ML estimates for known or invented materials (not first-principles results).

Calculations on Hf5Sn3 on Si(110) with ML-r2SCAN with HSE06 band edges (remark: this method failed a lab check) yield an electron injection barrier of 0.38 eV.
With ML-r2SCAN with HSE06 band edges, we obtain for Be/β-Ga2O3(-201) (remark: this method failed a lab check) an electron injection barrier of -0.50 eV.